# Properties predicted by machine learning

ML-RPBE predicts that a (102)-oriented surface of HfCu2Ge (space group P4/mmm) has an OH adsorption energy using the revised PBE functional of Hammer, Hansen and Nørskov of -1.46 eV.
ML-r²SCAN+rVV10 with HSE06 band edges predicts that the SrF2(111)/Na3P(0001) interface, fit 2 has a valence band discontinuity ΔEv (positive if higher in the film) of -6.26 eV.
ML-r²SCAN+rVV10 gives a-Hf17.7Y8.7Si8.3O65.2 (remark: a learned potential made the glass) a formation energy per atom of -3.59 eV/atom.
ML-r²SCAN+rVV10, quasi-harmonic to first order predicts that SrPbAuBr7 (space group P2/c) has an average linear CTE at 300 K (r2SCAN) of 26.5 ppm/K.
ML-r2SCAN predicts that a-La21.4Al11.7Si3.1Ti2.7O61.2 (remark: a learned potential made the glass) has a formation energy per atom of -3.45 eV/atom.
ML-r²SCAN+rVV10 predicts that a-Si28.5In5.8O65.7 (remark: a learned potential made the glass) has a modulus of elasticity of 65 GPa.
ML-GW (G0W0 from r²SCAN) gives CeSi3C6 (space group Pba2) an estimated VBM–CBM gap of 0.77 eV.
ML-r²SCAN+D3 gives a-GeAsTeS (atomic ratio Ge:As:Te:S = 11:9:62:18) (remark: a learned potential made the glass) a formation energy per atom of 0.02 eV/atom.
ML-HSE06 with spin–orbit coupling predicts that a Si0.375Ge0.5Sn0.125/Si0.6875Ge0.3125 heterostructure (substrate: Si0.835Ge0.165(001)) (remark: this method failed a lab check) has a valence band discontinuity ΔEv (positive if higher in the first layer) of 0.64 eV.
ML-r²SCAN+rVV10 predicts that a (118)-oriented surface of NaAl2PSe2 (space group I-4m2) has an ionization energy of 5.51 eV.
an ML model of a dielectric-dependent hybrid with spin–orbit coupling gives β-Al1.25Ga0.75O3/β-Al1.5Ga0.5O3 on β-Al1.5Ga0.5O3(−201) (remark: this method failed a lab check) a valence band discontinuity ΔEv (positive if higher in the first layer) of 0.09 eV.
an ML model of a dielectric-dependent hybrid with spin–orbit coupling gives a β-Al0.25In0.25Ga1.5O3/β-Al0.5Ga1.5O3 heterostructure (substrate: β-Al0.75Ga1.25O3(−201)) (remark: this method failed a lab check) a valence band discontinuity ΔEv (positive if higher in the first layer) of 0.21 eV.
ML-r2SCAN predicts that a (10-10)-oriented surface of Sr2Al3B3O11 (space group P31m) has a surface energy per unit area of 1.22 J/m^2.
ML-HSE06 gives a (013)-oriented surface of Zn4GaAlAs2Se4 (space group Pmm2) (from the bulk band edges) an ionization energy of 5.77 eV.
ML-HSE06 predicts that a (01-12)-oriented surface of indium trifluoride (space group R-3c) (from the bulk band edges) has an ionization energy of 12.06 eV.
ML-RPBE gives a (11-1)-oriented surface of CdBiSb (space group P1) an E_vac − EF of 3.97 eV.
ML-r²SCAN with HSE06 band edges gives a vacancy on the F sublattice in InIrF6 (space group R-3) (remark: further charges may be stable) a (0/+) CTL above the VBM of 0.86 eV.
ML-r²SCAN+D4 predicts that Ga16TeAs15 (space group Cm) has a bulk modulus B0 of 69 GPa.
an ML model of a dielectric-dependent hybrid with spin–orbit coupling gives AgTa0.75Nb0.25O3/SrHf0.25Ti0.75O3 on LSAT(001) (remark: this method failed a lab check) a conduction band discontinuity ΔEc (positive if higher in the second layer) of 0.23 eV.
ML-r2SCAN predicts that amorphous As20Sb22Se58 (remark: a learned potential made the glass) has a static dielectric constant of 18.8.
ML-r2SCAN gives Co7PdFe2 (space group P-1) an estimated VBM–CBM gap of 0.00 eV.
ML-r2SCAN predicts that Hf2Ni2InSb (space group I-42d) has a valence-band hole effective mass of 0.81 m₀.
ML-r²SCAN+rVV10 gives R-3m KLaS2(10-14) on P3221 SiO2(10-11), fit 2 (remark: this method failed a lab check) a W_sep of 1.46 J/m^2.
ML-HSE06 gives Co3NiC4O12 (space group R-3c) an estimated VBM–CBM gap of 4.38 eV.